amorphous SiO2/HfO2 stack with an oxide layer whose cations are 75% gadolinium and 25% tin by ML-r2SCAN (remark: a learned potential made the glass; this method failed a lab check; the HfO2 is largely crystalline) => threshold voltage shift -0.359 V
amorphous SiO2/HfO2 stack with an oxide layer whose cations are 50% niobium and 50% tin by ML-r2SCAN (remark: a learned potential made the glass; this method failed a lab check; the HfO2 is largely crystalline) => threshold voltage shift -0.159 V
amorphous SiO2/HfO2 stack with an oxide layer whose cations are 75% niobium and 25% beryllium by ML-r2SCAN (remark: a learned potential made the glass; this method failed a lab check; the HfO2 is largely crystalline) => threshold voltage shift -0.119 V
amorphous SiO2/HfO2 gate stack with 3.6×10¹⁴ cations/cm² in its 50% La–50% Sm oxide dipole layer by ML-r2SCAN (remark: a learned potential made the glass; this method failed a lab check; the HfO2 is largely crystalline) => threshold voltage shift -0.580 V
amorphous SiO2/HfO2 stack with an oxide layer whose cations are 75% gallium and 25% beryllium by ML-r2SCAN (remark: a learned potential made the glass; this method failed a lab check; the HfO2 is largely crystalline) => threshold voltage shift 0.131 V
amorphous SiO2/HfO2 with an oxide layer of 50% Dy and 50% Gd by ML-r2SCAN (remark: a learned potential made the glass; this method failed a lab check; the HfO2 is largely crystalline) => threshold voltage shift -0.416 V
amorphous SiO2/HfO2 with an oxide layer of 75% La and 25% Na by ML-r2SCAN (remark: a learned potential made the glass; this method failed a lab check; the HfO2 is largely crystalline) => threshold voltage shift -0.969 V
amorphous SiO2/HfO2 stack with an oxide layer whose cations are 75% beryllium and 25% gadolinium by ML-r2SCAN (remark: a learned potential made the glass; this method failed a lab check; the HfO2 is largely crystalline) => threshold voltage shift -0.089 V
amorphous SiO2/HfO2 with an oxide layer of 75% Y and 25% C by ML-r2SCAN (remark: a learned potential made the glass; this method failed a lab check; the HfO2 is largely crystalline) => threshold voltage shift -0.385 V
amorphous SiO2/HfO2 stack with an oxide layer whose cations are 50% cerium and 50% uranium by ML-r2SCAN (remark: a learned potential made the glass; this method failed a lab check; the HfO2 is largely crystalline) => threshold voltage shift -0.389 V
amorphous SiO2/HfO2 with an oxide layer of 50% Hg and 50% Th by ML-r2SCAN (remark: a learned potential made the glass; this method failed a lab check; the HfO2 is largely crystalline) => threshold voltage shift -0.637 V
amorphous SiO2/HfO2 stack with an oxide layer whose cations are 75% aluminum and 25% silver by ML-r2SCAN (remark: a learned potential made the glass; this method failed a lab check; the HfO2 is largely crystalline) => threshold voltage shift -0.351 V
amorphous SiO2/HfO2 with an oxide layer of 50% Al and 50% Sc, at 10.9×10¹⁴ cations/cm² by ML-r2SCAN (remark: a learned potential made the glass; this method failed a lab check; the HfO2 is largely crystalline) => threshold voltage shift -0.018 V
amorphous SiO2/HfO2 stack with an oxide layer whose cations are 75% technetium and 25% barium by ML-r2SCAN (remark: a learned potential made the glass; this method failed a lab check; the HfO2 is largely crystalline) => threshold voltage shift -0.649 V
amorphous SiO2/HfO2 with an oxide layer of 75% Mo and 25% Ga by ML-r2SCAN (remark: a learned potential made the glass; this method failed a lab check; the HfO2 is largely crystalline) => threshold voltage shift -0.110 V
amorphous SiO2/HfO2 with an oxide layer of 50% Sc and 50% Nb by ML-r2SCAN (remark: a learned potential made the glass; this method failed a lab check; the HfO2 is largely crystalline) => threshold voltage shift -0.106 V
amorphous SiO2/HfO2 with an oxide layer of 75% Li and 25% Y by ML-r2SCAN (remark: a learned potential made the glass; this method failed a lab check; the HfO2 is largely crystalline) => threshold voltage shift -0.757 V
amorphous SiO2/HfO2 with an oxide layer of 50% Cs and 50% Po by ML-r2SCAN (remark: a learned potential made the glass; this method failed a lab check; the HfO2 is largely crystalline) => threshold voltage shift -1.611 V
amorphous SiO2/HfO2 stack with an oxide layer whose cations are 75% cerium and 25% dysprosium by ML-r2SCAN (remark: a learned potential made the glass; this method failed a lab check; the HfO2 is largely crystalline) => threshold voltage shift -0.458 V
amorphous SiO2/HfO2 stack with an oxide layer whose cations are 75% radium and 25% lutetium by ML-r2SCAN (remark: a learned potential made the glass; this method failed a lab check; the HfO2 is largely crystalline) => threshold voltage shift -0.906 V
amorphous SiO2/HfO2 with an oxide layer of 75% Sr and 25% Ce by ML-r2SCAN (remark: a learned potential made the glass; this method failed a lab check; the HfO2 is largely crystalline) => threshold voltage shift -0.912 V
amorphous SiO2/HfO2 with an oxide layer of 75% Au and 25% La by ML-r2SCAN (remark: a learned potential made the glass; this method failed a lab check; the HfO2 is largely crystalline) => threshold voltage shift -0.635 V
amorphous SiO2/HfO2 with an oxide layer of 50% Lu and 50% Yb by ML-r2SCAN (remark: a learned potential made the glass; this method failed a lab check; the HfO2 is largely crystalline) => threshold voltage shift -0.262 V
amorphous SiO2/HfO2 with an oxide layer of 75% Cs and 25% Pb by ML-r2SCAN (remark: a learned potential made the glass; this method failed a lab check; the HfO2 is largely crystalline) => threshold voltage shift -1.960 V